1. Rh (No. 194), (21-30)-oriented surface: ML-r2SCAN+rVV10 work function Φ 4.85 eV
2. CrSnO4 (Cmmm), (112) surface: ML-r²SCAN work function Φ 6.30 eV